Values estimated by a neural network for real and hypothetical materials:

ML-r2SCAN meta-GGA gives SrCu₉Zn₄ (I4/mcm, #140) a plasma energy in r2SCAN of 5.23 eV.